solid solution of strontium in iridium at a temperature of 600 K by ML-r²SCAN => grain boundary segregation free energy -2.29 eV
Ba in Mo at 500 K by ML-r²SCAN => grain boundary segregation free energy -2.56 eV
solid solution of bismuth in platinum at a temperature of 500 K by ML-r²SCAN => grain boundary segregation free energy -0.73 eV
solid solution of thallium in copper at a temperature of 400 K by ML-r²SCAN => grain boundary segregation free energy -0.77 eV
solid solution of palladium in tantalum at a temperature of 500 K by ML-r²SCAN => grain boundary segregation free energy -0.55 eV
Mo in Al at 650 K by ML-r²SCAN => grain boundary segregation free energy -0.34 eV
Sb in Cu at 650 K by ML-r²SCAN => grain boundary segregation free energy -0.72 eV
Y in Pd at 700 K by ML-r²SCAN => grain boundary segregation free energy -0.42 eV
solid solution of strontium in molybdenum at a temperature of 500 K by ML-r²SCAN => grain boundary segregation free energy -2.25 eV
solid solution of iron in copper at a temperature of 750 K by ML-r²SCAN => grain boundary segregation free energy -0.14 eV
solid solution of magnesium in copper at a temperature of 650 K by ML-r²SCAN => grain boundary segregation free energy -0.46 eV
solid solution of antimony in iridium at a temperature of 700 K by ML-r²SCAN => grain boundary segregation free energy -1.03 eV